Surrogate-model predictions

{"formula": "Zr3Si(100)/hexagonal GaN(11-20)", "xc": "surrogate r2SCAN+rVV10", "remark": "this method failed a lab check: work of separation", "work of separation [J/m²]": 3.27}
{"formula": "Mo3Si(110)/PtCoO2(01-12)", "xc": "surrogate r2SCAN+rVV10", "work of separation [J/m²]": 3.24}
{"formula": "Fm-3m ThN(100) on Pm-3m RuAl(111)", "xc": "surrogate r2SCAN+rVV10", "work of separation [J/m²]": 3.86}
{"formula": "ScSe(100)/La2TiO5(100)", "xc": "surrogate r2SCAN+rVV10", "remark": "this method failed a lab check: work of separation", "work of separation [J/m²]": 1.59}
{"formula": "IrGe(011)/Ti2InN(0001)", "xc": "surrogate r2SCAN+rVV10", "work of separation [J/m²]": 4.39}
{"formula": "ZnGa2Te4(100)/orthorhombic SrZrO3(010)", "xc": "surrogate r2SCAN+rVV10", "work of separation [J/m²]": 0.44}
{"formula": "Cr3C(010)/Ta2Si(112)", "xc": "surrogate r2SCAN+rVV10", "work of separation [J/m²]": 6.31}
{"formula": "TaIr3(111)/Ac(111)", "xc": "surrogate r2SCAN+rVV10", "work of separation [J/m²]": 3.46}